Machine-learning estimates, not calculations

rhombohedral Ni₃S₂(101̄1) deposited on cubic MgSe(100); ML-predicted r2SCAN+rVV10 (remark: this method failed a lab check: work of separation); ideal work of separation (W_sep): 1.01 J/m2
P-6m2 LiPd(10-11) on I-42d AgAlS2(103); ML-predicted r2SCAN+rVV10 (remark: this method failed a lab check: work of separation); ideal work of separation (W_sep): 1.79 J/m2
rhombohedral RbNdO₂(101̄4) deposited on monoclinic Cu₂SnS₃(010); ML-predicted r2SCAN+rVV10; ideal work of separation (W_sep): 1 J/m2
R-3m PtCoO2(0001) on Pnma GdScO3(110); ML-predicted r2SCAN+rVV10 (remark: this method failed a lab check: work of separation); ideal work of separation (W_sep): 2.63 J/m2
P42/mnm TaO2(100) on Pm-3m PrB6(111); ML-predicted r2SCAN+rVV10; ideal work of separation (W_sep): 1.44 J/m2
Pm-3m LaCd(111) on Fm-3m NdS(100); ML-predicted r2SCAN+rVV10; ideal work of separation (W_sep): 1.12 J/m2
orthorhombic Ca₂Si(100) deposited on orthorhombic AlTaO₄(010); ML-predicted r2SCAN+rVV10; ideal work of separation (W_sep): 1.35 J/m2
P63mc InN(0001)A on P-3m1 Ge2As2Te5(0001); ML-predicted r2SCAN+rVV10; ideal work of separation (W_sep): 1.1 J/m2
tetragonal BaZrN₂(001) deposited on rhombohedral Ba₂NF(011̄2); ML-predicted r2SCAN+rVV10; ideal work of separation (W_sep): 0.51 J/m2
cubic Ca₃BiN(110) deposited on rhombohedral IrF₃(101̄4); ML-predicted r2SCAN+rVV10; ideal work of separation (W_sep): 3.19 J/m2
hexagonal TaSi₂(101̄1) deposited on tetragonal In(110); ML-predicted r2SCAN+rVV10; ideal work of separation (W_sep): 1.73 J/m2
orthorhombic NiB(010) deposited on tetragonal Cu₂ZnSnSe₄(100); ML-predicted r2SCAN+rVV10 (remark: this method failed a lab check: work of separation); ideal work of separation (W_sep): 1.16 J/m2
I4/mcm TlInSe2(110) on Fm-3m CaS(100); ML-predicted r2SCAN+rVV10; ideal work of separation (W_sep): 0.49 J/m2
monoclinic GdTaO₄(010) deposited on trigonal Sm₂O₂S(0001); ML-predicted r2SCAN+rVV10; ideal work of separation (W_sep): 1.25 J/m2
trigonal Ag₂F(101̄0) deposited on orthorhombic PbZrO₃(001); ML-predicted r2SCAN+rVV10 (remark: this method failed a lab check: work of separation); ideal work of separation (W_sep): 1.39 J/m2
cubic LaB₆(111) deposited on hexagonal Zr(0001); ML-predicted r2SCAN+rVV10; ideal work of separation (W_sep): 3.35 J/m2
tetragonal Hf₃Ge₂(100) deposited on rhombohedral LiPb(101̄1); ML-predicted r2SCAN+rVV10; ideal work of separation (W_sep): 2.12 J/m2
cubic Ge(110) deposited on cubic Lu₂Ti₂O₇(110); ML-predicted r2SCAN+rVV10; ideal work of separation (W_sep): 0.83 J/m2
hexagonal MoSe₂(0001) deposited on cubic ZnCr₂O₄(111); ML-predicted r2SCAN+rVV10; ideal work of separation (W_sep): 0.31 J/m2
Cmcm BaZnOS(010) on R-3m RbErS2(10-14); ML-predicted r2SCAN+rVV10; ideal work of separation (W_sep): 0.53 J/m2
P4/nmm SrHCl(001) on Fm-3m Mg2Sn(110); ML-predicted r2SCAN+rVV10; ideal work of separation (W_sep): 0.19 J/m2
cubic InAs(110) deposited on rhombohedral CuCrO₂(011̄2); ML-predicted r2SCAN+rVV10; ideal work of separation (W_sep): 1.02 J/m2
P63/mcm Hf5Si3(10-10) on F-43m CuBr(110); ML-predicted r2SCAN+rVV10 (remark: this method failed a lab check: work of separation); ideal work of separation (W_sep): 2.29 J/m2
rhombohedral Bi₃Se₄(0001) deposited on hexagonal TaB₂(101̄1); ML-predicted r2SCAN+rVV10; ideal work of separation (W_sep): 0.95 J/m2